Estimates, from a fitted model

# ML-estimated P-wave velocity [mm/μs]; ML-estimated shear modulus [GPa]; ML-estimated bulk modulus K [GPa]; ML-estimated volume per atom [Å³ per atom]; ML-estimated hardness [GPa]
H1 N3 Sn2 is 6.0 67 113 12.4 9
Ni4Sb8.7Sn3.3 is 4.15 40.1 78 23 3.9
Be2 Sb2 Zn1 Zr1 is 5.2 61 88 17.3 4.8
P1 Pd1 Y1 is 5.4 57 119 18.0 5.2
Bi1 Co1 Ti1 is 4.60 62 128 18.0 5.1
Eu1 K1 O9 Se2 is 3.83 19.3 39.7 14.9 3.3
C1 Te4 is 2.62 11.2 25.5 29 1.2
Pd10Si7 is 5.2 52 169 14.2 6.8
N0.04C0.96 is 11.8 102 125 8.9 40
Ba2Y0.97Yb0.03Cu4O8 is 5.3 45.0 110 13.4 5.7
Co1 Ta1 Zr1 is 4.49 48.8 157 16.9 9
Cu0.66Ag0.34InTe2 is 3.41 17.6 39.3 31 1.6
ScAuSb is 3.93 37.6 87 22 3.6
Co2 Ta1 Te3 is 2.93 23.4 41.6 22 2.7
SrAgAs0.9Sb0.1 is 4.01 32.2 53 25 2.4
In0.6Ga0.4As0.3P0.7 is 4.96 38.0 72 24 5.5
MgSiSb2 is 4.33 21.9 51 29 4.3
Na8Cd15.48Cu2.52Sb28 is 3.09 14.3 37.8 29 1.6
AgYS2 (Fm-3m) is 4.41 24.3 63 22 1.7
Fe1 Se1 Ta1 is 4.10 54 95 15.9 5.5
I1 N1 O2 Si2 is 4.84 29.1 38.2 18.6 6.9
Al1 Nb1 Rh3 is 5.9 92 229 14.5 7.1
Co2 O2 Rb1 is 4.38 24.9 52 16.2 4.5
Mn1 Mo4 S8 is 5.4 52 89 17.3 5.8
Hf1.12Ir0.9408Rh0.0392Sb0.9 is 4.36 75 173 20 8
S5 Si2 is 3.78 9.0 13.9 25 1.5
Ni3 S1 is 5.4 56 152 11.9 3.6
Tl0.2Se0.8 (P6_3/mmc, #194) is 2.38 9.8 20.3 28 0.60
Ga0.6B5.4P is 11.4 169 166 9.4 26
Ca1 Cd6 Hg2 Sb6 is 3.01 14.2 46.4 28 1.1
Hf17 Sn31 is 4.08 55 99 22 3.3
Li2S0.95Se0.05 is 6.8 32.4 40.0 15.7 2.0